# Values estimated by a neural network for real and hypothetical materials

We ran ML-DFT-r2SCAN on CeMgNi (C2/m) and found that its energy of formation is -0.22 eV per atom.
We ran ML-DFT-r2SCAN on LiRh2Ge (Fm-3m) and found that its energy of formation is -0.63 eV per atom.